Approximate values from a learned model for known or invented materials

1. C7H11ClAs2O2S (space group P-1): ML-r2SCAN+SOC SOC-corrected r2SCAN band gap 3.29 eV